Values estimated by a neural network (not calculations):

Calculations on amorphous Ca73Ta20La7 with ML-DFT-r2SCAN (remark: a learned potential made the glass; the modulus is about 15% above a fully relaxed glass's) yield an elastic modulus (E) of 21.2 GPa.
With ML-DFT-r2SCAN, we obtain for orthorhombic C3Ta2Ti (space group #55) a modulus of rigidity of 228 GPa.
Calculations on tetragonal HfO2(101) with a tetragonal Ti2N(210) overlayer with ML-r2SCAN+rVV10 (remark: this method failed a lab check) yield an interface separation energy of 2.49 J m-2.
Calculations on the (001) surface of Ba2GeAs2 (space group P21/c) with ML-r2SCAN+rVV10 yield a γ_surf of 0.64 J m-2.